According to ML-r2SCAN+rVV10 with HSE06 band edges, the SiSe2(110)/Si3Al(210) [P-4m2] [diamond structure (310)] heterojunction has a VBO (SiSe2 − Si3Al) of -1.63 eV.